Estimates, from a fitted model

# ML-estimated band gap [electron volts]; ML-estimated bulk modulus B [GPa]; ML-estimated formation enthalpy [eV/atom]; ML-estimated ε_0
La1.84Ce0.16Ti2O5S2 1.87, 110, -3.22, 42
Hf0.031V0.124Sn0.83S2 1.65, 30.7, -0.57, 17
K2Nb4O11 3.59, 91, -2.79, 34
Tl2SiTe3 0.85, 19.5, -0.27, 22
Rb2AlGaTe4 (#140) 1.90, 17.9, -0.89, 9
ZnSnTe3As4 0.83, 34.2, -0.20, 28
Al0.94La0.06N 5.19, 193, -1.61, 12
EuGdTlTe3 (#62) 1.27, 31.2, -1.40, 19
Pt2BrN 1.01, 75, 0.14, 11
MgCr2S1.2Se2.8 1.50, 77, -0.99, 10
Be0.05Mg0.95Ag0.95Sb 0.46, 53, -0.26, 28
H11Se7Br3O 2.61, 11.8, -0.27, 6.9
Li3CaMnP3 0.92, 48.3, -0.84, 16
RbTaTiGeS7 1.56, 27.0, -1.09, 23
RbSmGeO4 5.22, 76, -2.76, 11
In0.77Ga0.23N (#216) 1.19, 139, -0.20, 12
BiN 0.41, 76, 0.37, 80
K2.55Au0.45As 0.99, 19.2, -0.49, 12
H12WI18C6O11 1.97, 9.4, -0.59, 6.0
Ba2.4Sr0.6Si6O9N4 5.71, 84, -2.70, 9
Cu0.522Li0.7Ga5.187Se7.591 2.03, 43.4, -0.81, 10
Rb2Sn0.5Pd0.5Br3Cl3 1.62, 12.8, -1.40, 7.1
GdCoO3 (#62) 1.32, 181, -2.59, 18
CuCa2PCl1.2I1.8 2.02, 28.8, -1.53, 10
GdTlInGaTe5 1.01, 27.8, -0.74, 20
EuH3 (#165) 2.05, 40.1, -0.55, 12
Cs2SnCl5.53Br0.47 4.23, 10.6, -1.78, 6.4
Rb2NaInI6 2.16, 12.3, -1.23, 7.5
OsSb0.9Ga0.1S 0.97, 138, -0.34, 25
GeO6S2 5.79, 20.5, -1.43, 6.2
La5Cu6O4Te7 1.58, 62, -1.76, 19
CsVSe3 0.90, 15.0, -0.98, 11